4H-SiC covered by Sc0.8Ge0.2O1.6 by ML-r²SCAN with hybrid band edges (remark: a learned potential made the glass; this method failed a lab check) → electron barrier 0.71 eV
Rh6CoBi(201) surface [Pm-3, no. 200] by ML-r2SCAN meta-GGA → work function 4.60 eV